Machine-learning estimates, not calculations

Compound	Theory	Interfacial work of separation [J/m2]
Nb (100) grown on FePd (001)	surrogate r2SCAN+rVV10	5.09